At the ML-r2SCAN meta-GGA level, amorphous Te86Ta14 oxynitride with 32% N (remark: a learned potential made the glass) shows a predicted bandgap with tail states of 1.86 eV.
According to ML-r2SCAN meta-GGA, non-crystalline Al–Si–O–N (19.9 at.% Al, 17.6 at.% Si, 57.5 at.% O and 5 at.% N) (remark: a learned potential made the glass) has a predicted bandgap with tail states of 3.87 eV.
According to ML-HSE06 hybrid DFT, non-crystalline Si–Mg–O–N (31 at.% Si, 7.8 at.% Mg, 44.1 at.% O and 17.1 at.% N) (remark: a learned potential made the glass) has a predicted bandgap with tail states of 4.55 eV.
According to ML-r2SCAN+D3, amorphous S23Si17Se28Te32 (remark: a learned potential made the glass) has a predicted Eg excluding tail states of 1.43 eV.
According to ML-HSE06 hybrid DFT, amorphous Al57Si24Y19 oxide (remark: a learned potential made the glass) has a predicted bandgap with tail states of 5.50 eV.
At the ML-HSE06 hybrid DFT level, non-crystalline AsSbSeS (atomic ratio As:Sb:Se:S = 30:7:39:24) (remark: a learned potential made the glass) shows a predicted Eg excluding tail states of 2.22 eV.
According to ML-HSE06 hybrid DFT, amorphous Ga21Ge14Mg9Te56 (remark: a learned potential made the glass) has a predicted Eg excluding tail states of 1.69 eV.
At the ML-HSE06 hybrid DFT level, non-crystalline Si–Mg–O–N (30.3 at.% Si, 7.6 at.% Mg, 50.4 at.% O and 11.8 at.% N) (remark: a learned potential made the glass) shows a predicted bandgap with tail states of 4.71 eV.
At the ML-r2SCAN+D3 level, non-crystalline GaAsSbTe (atomic ratio Ga:As:Sb:Te = 22:12:28:38) (remark: a learned potential made the glass) shows a predicted Eg excluding tail states of 1.13 eV.
According to ML-HSE06 hybrid DFT, non-crystalline GeAsSe (atomic ratio Ge:As:Se = 10:18:72) (remark: a learned potential made the glass) has a predicted Eg excluding tail states of 2.30 eV.
According to ML-r2SCAN+D3, amorphous Si24Sn11S65 (remark: a learned potential made the glass) has a predicted Eg excluding tail states of 2.43 eV.
At the ML-r2SCAN meta-GGA level, non-crystalline Al17.8Si11Sc4.9Y4.2O62.2 (remark: a learned potential made the glass) shows a predicted bandgap with tail states of 4.40 eV.
According to ML-HSE06 hybrid DFT, non-crystalline Si–Ta–O–N (28.1 at.% Si, 5.8 at.% Ta, 56.8 at.% O and 9.3 at.% N) (remark: a learned potential made the glass) has a predicted bandgap with tail states of 3.81 eV.
According to ML-HSE06 hybrid DFT, amorphous Al40Si31La29 oxide (remark: a learned potential made the glass) has a predicted bandgap with tail states of 5.57 eV.
At the ML-HSE06 hybrid DFT level, non-crystalline GeSiSe (atomic ratio Ge:Si:Se = 29:23:48) (remark: a learned potential made the glass) shows a predicted Eg excluding tail states of 1.98 eV.
At the ML-r2SCAN meta-GGA level, non-crystalline Al24.2Si10.6La3O62.1 (remark: a learned potential made the glass) shows a predicted bandgap with tail states of 4.25 eV.
According to ML-HSE06 hybrid DFT, non-crystalline Sr14.9Si11.9Ti11.5O61.7 (remark: a learned potential made the glass) has a predicted bandgap with tail states of 4.68 eV.
According to ML-HSE06 hybrid DFT, non-crystalline Y17.4Si12.3Mg9.9O60.5 (remark: a learned potential made the glass) has a predicted bandgap with tail states of 5.39 eV.
According to ML-r2SCAN meta-GGA, non-crystalline Si–Al–Y–O–N (22.2 at.% Si, 12.9 at.% Al, 1.8 at.% Y, 56.1 at.% O and 6.9 at.% N) (remark: a learned potential made the glass) has a predicted bandgap with tail states of 3.93 eV.
According to ML-r2SCAN meta-GGA, non-crystalline Ta–Si–Y–O–N (14.9 at.% Ta, 13.5 at.% Si, 8 at.% Y, 38.1 at.% O and 25.4 at.% N) (remark: a learned potential made the glass) has a predicted bandgap with tail states of 2.69 eV.
At the ML-HSE06 hybrid DFT level, non-crystalline Si24.8Y5.6Ti2.4Mg2.1O65 (remark: a learned potential made the glass) shows a predicted bandgap with tail states of 4.84 eV.
According to ML-r2SCAN+D3, non-crystalline GeSiSbTeS (atomic ratio Ge:Si:Sb:Te:S = 8:7:3:56:26) (remark: a learned potential made the glass) has a predicted Eg excluding tail states of 1.19 eV.
According to ML-HSE06 hybrid DFT, non-crystalline GeSeS (atomic ratio Ge:Se:S = 40:25:35) (remark: a learned potential made the glass) has a predicted Eg excluding tail states of 2.38 eV.
According to ML-r2SCAN+D3, non-crystalline GeSbSe (atomic ratio Ge:Sb:Se = 12:6:82) (remark: a learned potential made the glass) has a predicted Eg excluding tail states of 1.57 eV.